Mg$_{2}$MnSbO$_{6}$ [P2$_{1}$/m]
functional: ML-r2SCAN+U
estimated band-gap energy: 1.23 eV